Estimated by a model fitted to DFT

formula & theory & remark & interfacial work of separation [J/m2] \\
\hline
orthorhombic Nb3B4 (001) with an orthorhombic AuSn4 (001) overlayer & ML-r²SCAN+rVV10 & - & 2.67 \\
Pm-3m TmAu(100) on P42/mnm Ti2N(111) & ML-r²SCAN+rVV10 & - & 3.3 \\
trigonal Ti3O (0001) with an orthorhombic Cu3Ge (100) overlayer & ML-r²SCAN+rVV10 & - & 3.78 \\
TiSi2 (021) [Cmcm] with a Heusler Co2FeSi (110) overlayer & ML-r²SCAN+rVV10 & - & 3.6 \\
TiSi2 (001) [Fddd] with a fcc Pd (111) overlayer & ML-r²SCAN+rVV10 & - & 4.88 \\
cubic Co2MnSi (110) with a rhombohedral Pt2Te3 (0001) overlayer & ML-r²SCAN+rVV10 & - & 1.38 \\
hexagonal WS2 (0001) with a hexagonal LaZn5 (0001) overlayer & ML-r²SCAN+rVV10 & this method failed a lab check: work of separation & 0.77 \\
I4/mcm Ta2B(101) on P4/mcc NbTe4(111) & ML-r²SCAN+rVV10 & - & 2.82 \\
tetragonal NbPd3 (001) with a pyrite-type CuS2 (110) overlayer & ML-r²SCAN+rVV10 & - & 3.82 \\
zinc-blende AlSb (110) with an orthorhombic Cu2GeTe3 (121) overlayer & ML-r²SCAN+rVV10 & this method failed a lab check: work of separation & 0.76 \\
β′-TaRu (101) with a hexagonal Nb2AlC (0001) overlayer & ML-r²SCAN+rVV10 & - & 4.94 \\
orthorhombic V2B3 (010) with a hexagonal NdGa2 (0001) overlayer & ML-r²SCAN+rVV10 & - & 3.53 \\